# Learned estimates of DFT results for possibly hypothetical materials

## ZnPSe in Pnma, (001) surface
ML-r²SCAN results
r²SCAN adsorption energy of NH$_3$: -0.8 eV

## Nb4Si in C2/m, (11-8) surface
an ML model of the study of adsorption in HSE06+D4 (starting from r2SCAN's structures) results
hydrogen adsorption energy E$_{ads}$ at the HSE06-D4 level: -1.4 eV